A fitted model's guesses for possibly hypothetical materials.

With ML-r2SCAN+rVV10, we obtain for Ba8AgP5 [P2221] (temperature: 300) a mean lattice thermal conductivity with one isotope of each element at 300 K by the Boltzmann equation in r2SCAN of 0.9 W/(m K).